Estimates for ideal, clean interfaces

BaPdS2 (110) (Cmcm) on top of SiC (111)B (F-43m) | ML-r2SCAN+rVV10 | work of separation 1.29 J m⁻²